ML-r2SCAN+rVV10 predicts that the (102) surface of ordered HgIn0.5Al0.5Te2 (space group No. 82) (from the bulk band edges) has an electron affinity of 4.4 eV.